# Estimates from a network trained on simulations (not first-principles results)

We ran ML-r2SCAN on a (100)-oriented surface of AgRu₂Si₂ (P4/mbm) and found that its work function is 4.50 eV. When a (201)-oriented surface of GeW₂S₆ (C2/m) is calculated with ML-r2SCAN+rVV10, the surface energy is 0.27 J/m². We ran ML-r2SCAN on Li13Fe3Mn2Si10HF10 (P4mm) and found that its bulk modulus is 101 GPa. When a (110)-oriented surface of BaSr₂TaF₁₁ (Ama2) is calculated with ML-r2SCAN+rVV10, the surface energy is 0.56 J/m². We ran ML-r2SCAN on Pb₂ZnF₆ (P2₁/c) and found that its formation energy is -2.53 eV per atom. We ran ML-r2SCAN+rVV10 with HSE06 band edges on a film of monoclinic Ca₃WO₆(010) on tetragonal Bi₂O₂Se(103) and found that its valence offset (film less substrate) is -2.07 eV. We ran ML-DD-RSH-CAM on an oxygen-site vacancy (V_O) in Ca₆TiO₈ (Fm3̄m) (remark: further charges may be stable) and found that its transition level above valence band (+1/0) is 5.41 eV. We ran ML-r2SCAN+rVV10 on hexagonal TlInS₂(0001) on a trigonal BaMg₂Bi₂(0001) substrate (remark: this method failed a lab check) and found that its work of separation is 0.34 J/m². When La(CN₂)F (P2₁/m) is calculated with ML-r2SCANh, the static dielectric constant is 13.7. We ran ML-r2SCAN+rVV10 with HSE06 band edges on the Rh(111)/ML SnO junction (remark: this method failed a lab check) and found that its electron barrier is 1.81 eV. We ran ML-r2SCAN on CoPt₄O₁₁ (P4/mmm) and found that its bulk modulus is 224 GPa. We ran ML-r2SCAN with HSE06 band edges on oxygen replacing phosphorus (O_P) in Mg₂Si₂AsP₃ (C2) (remark: further charges may be stable) and found that its transition level above valence band (0/-1) is 1.40 eV. When a-Pb₃₃.₉Hf₁₀.₇O₅₅.₄ is calculated with ML-r2SCAN+rVV10 (remark: a learned potential made the glass), the density is 8.46 g/cm³. When monolayer GaSe on CuZn(110) is calculated with ML-r2SCAN+rVV10 with HSE06 band edges (remark: this method failed a lab check), the electron barrier is 0.97 eV. We ran ML-r2SCAN+D3 on amorphous Sb32Ge15As8Te35Se10 (remark: a learned potential made the glass) and found that its estimated gap without tail states is 1.02 eV. We ran ML-HSE06 on amorphous Ta66Y34 oxide (remark: a learned potential made the glass) and found that its estimated gap with tail states is 4.79 eV. When the interface of CaSnO₃ with PbSn₀.₂₅Ti₀.₇₅O₃ on a (001) BiSc₀.₇₅In₀.₂₅O₃ substrate is calculated with an ML model of a dielectric-dependent hybrid+SOC (remark: this method failed a lab check), the electron barrier from the first layer into the second is -0.51 eV. We ran an ML model of the study of adsorption in HSE06+D4 (starting from r2SCAN's structures) on a (203̄)-oriented surface of Cu₃MgGaSnO₆ (C2) and found that its adsorption energy of H by HSE06+D4 is -0.25 eV. We ran ML-r2SCAN on Nb₃SbTe₃ (P6₃/m) and found that its bulk modulus is 66 GPa. When Ca₃AgZn₈ (R3m) is calculated with ML-r2SCAN, the formation energy is -0.23 eV per atom. We ran ML-r2SCAN+rVV10 on the (110) surface of Pt2SnSe6 (C2/m) and found that its ionization energy is 5.55 eV. We ran ML-r2SCAN on a-SiO₂/(Mg,Li)O_x/a-HfO₂ (interlayer with Mg:Li = 50:50 and 3.6×10¹⁴ cations cm⁻²) (remark: a learned potential made the glass; this method failed a lab check; the HfO2 is largely crystalline) and found that its threshold shift is -0.648 V. We ran ML-vdW-DF3-opt2 on a (101)-oriented surface of NaC₂H (Pbcm) and found that its work function is 2.78 eV. When a (021)-oriented surface of Co₂Ni₃In (Cmmm) is calculated with ML-r2SCAN, the work function is 4.39 eV.